Surrogate-model predictions

When a nitrogen dopant on an oxygen site neighboring a nitrogen dopant on an oxygen site (N_O–N_O) in o-hafnium dioxide in Pca2₁ is calculated with ML-estimated hybrid DFT (HSE06) (remark: shallow levels aren't counted), the transition level above valence band (+2/+1) is 2.49 eV.
When iodine interstitial migration in hexagonal carborundum in P6₃mc (4H, 1- charge state) is calculated with surrogate DFT (r2SCAN), the migration barrier is 1.28 eV.